These calculated values have been blurred a little, so none is exact

With approximate HSE06, we obtain for the B_Si-O_i pair in 4H-SiC in P63mc (remark: B_Si–O_i can rearrange into a lower defect) a neutral-state association energy of 2.38 eV. Calculations on strontium replacing a hafnium atom next to strontium on the hafnium site in Hf0.5Zr0.5O2 in hafnia's polar orthorhombic form, with Hf and Zr in alternate (001) planes with approximate HSE06 (remark: Sr_Hf–Sr_Hf(-4) can rearrange into a lower defect) yield a complex binding energy, Sr_Hf(-2) + Sr_Hf(-2) → Sr_Hf–Sr_Hf(-4) of -0.46 eV. With approximate HSE06, we obtain for a complex of C at an O site and Ti substituting for Hf in polar orthorhombic HfO2 a binding energy of the complex formed via C_O(-2) + Ti_Hf(-2) → C_O–Ti_Hf(-4) of -0.99 eV.